Calculated results with some random noise added

Q: What does approximate HSE06 give for the nearest-neighbour configuration of F at an interstitial site and Ca at a site normally held by Hf in monoclinic HfO2 (remark: Ca_Hf–F_i can rearrange into a lower defect; F_i can rearrange into a lower defect)?
A: The binding energy at E_F = mid-gap is 0.08 eV.

Task: estimate the approximate HSE06 result for the nearest-neighbour configuration of the Mg-on-Si substitution and the B-on-C substitution in 4H-SiC (P63mc) (remark: B_C–Mg_Si can rearrange into a lower defect).
Answer: binding energy of the -2 complex 0.47 eV